Calculated results with some random noise added

Calculations on H interstitial migration in alumina (Al₂O₃) (#167) (corundum, singly negative) with approximate r2SCAN yield a migration barrier for 3D diffusion of 1.27 eV.